Compound & Symmetry & Case & Theory & Surface formation energy [J m-2] \\
\hline
Ca₃LaAsTe₂Se(011̄8) surface & R3m & - & ML-r2SCAN+rVV10 & 0.66 \\
LaYGaGe & Amm2 & (113) surface & ML-r2SCAN & 1.01 \\
ZrO2 & I41/amd & (213) surface & ML-r2SCAN & 1.16 \\
Ti2Mn3Fe & R-3m & (0001) surface & ML-r2SCAN+D4 & 2.69 \\
Zr₂Rh₃Ge(112̄3) surface & R3̄m & - & ML-r2SCAN & 1.90 \\
C14H15NO3 & P21 & (100) surface & ML-r2SCAN+rVV10 & 0.10 \\
Bi16HfO19(SO3)7 & P1 & (01-1) surface & ML-r2SCAN & 0.47 \\
Co₃Ga₂B₂(061) surface & Cmmm & - & ML-r2SCAN+rVV10 & 1.60 \\
Y5Zr8S5N6 & C2/m & (11-1) surface & ML-r2SCAN & 1.43 \\
Nb₅Sb₂Te₂(001) surface & C2/m & - & ML-r2SCAN+rVV10 & 0.60 \\
Fe₅Au₇(100) surface & P4/mmm & - & ML-r2SCAN & 1.33 \\
Ca₅Po₃(101̄1) surface & P6₃/mcm & - & ML-r2SCAN+rVV10 & 0.57 \\
Zr₆Nb₂O₁₇(100) surface & C2 & - & ML-r2SCAN & 1.33 \\
Pt2Pd6GaSc7 & Fd-3m & (100) surface & ML-r2SCAN+rVV10 & 1.73 \\
Ra₆Si₃Sn₂GeI₁₂(101) surface & P2₁/m & - & ML-r2SCAN+rVV10 & 0.27 \\
P4Ag9Pt7 & Pm & (010) surface & ML-r2SCAN & 1.03 \\
Cs2O2 & Pbam & (021) surface & ML-r2SCAN+rVV10 & 0.29 \\
Rb₇Ca₂H₁₁(110) surface & C2/m & - & ML-r2SCAN+rVV10 & 0.32 \\
Ca₄Al₂N(105) surface & I4₁/amd & - & ML-r2SCAN & 0.85 \\
Mg₂HfSn₆(101) surface & I4₁/amd & - & ML-r2SCAN & 0.57 \\
KAlPt3O8 & R-3m & (10-14) surface & ML-r2SCAN & 1.14 \\
ordered CaSe₀.₅S₀.₅(112̄4) surface & P6₃/mmc & - & ML-r2SCAN & 0.77 \\
SmRuSn & Cmcm & (041) surface & ML-r2SCAN & 1.18 \\
MgPdTeO₆(011̄1) surface & P321 & - & ML-r2SCAN & 1.40 \\
Mg₃MnTa₂N₆(403̄) surface & C2/m & - & ML-PBEsol & 1.31 \\
Tl₃Te(101̄1) surface & R3̄m & - & ML-r2SCAN+rVV10 & 0.37 \\
La3Ge3Cl2 & C2/m & (100) surface & ML-r2SCAN+rVV10 & 0.69 \\
Y₂MgMnC(105) surface & P4/mmm & - & ML-r2SCAN & 1.41 \\
Hf8Rh2O & C2/m & (11-2) surface & ML-r2SCAN & 1.93 \\
BeSiAsP & Cc & (22-3) surface & ML-r2SCAN+rVV10 & 1.30 \\
Lu₃BiTa₁₂O₃₆(110) surface & Cm & - & ML-r2SCAN & 1.16 \\
Ti₆Cu₁₆Ga₇(111) surface & Fm3̄m & - & ML-r2SCAN & 1.72 \\